{"formula": "cubic ordered Mg0.25Cd0.75S", "sg": "No. 215", "case": "F at the S position", "xc": "an ML model of the study of a defect (r2SCAN+rVV10, against HSE06's band edges)", "remark": "further charges may be stable", "mid-gap defect formation energy in the most favourable chemical-potential limit [eV]": 1.18}